Surrogate-model predictions

{"formula": "cubic LaRh2(100) on top of tetragonal ZrSiS(001)", "xc": "ML-estimated r2SCAN+rVV10", "work of separation per unit area [J m⁻²]": 1.9}
{"formula": "I4/mmm Hf3Te2(001) on Cmcm InPO4(011)", "xc": "ML-estimated r2SCAN+rVV10", "remark": "this method failed a lab check: work of separation", "work of separation per unit area [J m⁻²]": 0.4}
{"formula": "cubic ScPt3(111) on top of cubic NdHg(111)", "xc": "ML-estimated r2SCAN+rVV10", "work of separation per unit area [J m⁻²]": 3.1}
{"formula": "film of Mg(0001) on orthorhombic perovskite-type CaTiO3(100)", "xc": "ML-estimated r2SCAN+rVV10", "remark": "this method failed a lab check: a work of adhesion's change between two substrates", "interface separation energy [J m⁻²]": 0.9}